These calculated values have been blurred a little, so none is exact

Formula & Symmetry & System & Functional & Remark & Result \\
\hline
monoclinic HfO2 & P21/c & N on O's site next to Y on Hf's site & approximate HSE & the host may rearrange around N_O–Y_Hf(+5); N_O–Y_Hf(+5) may not be converged & trap level E$_{t}$ − E$_{v}$ (+5/+4) -0.16 eV \\
aluminum nitride (AlN) & - & germanium-on-aluminum substitution complexed with a hafnium-on-aluminum substitution (GeAl–HfAl) & approximate HSE & - & trap level E$_{t}$ − E$_{v}$ (-1/-2) 5.15 eV \\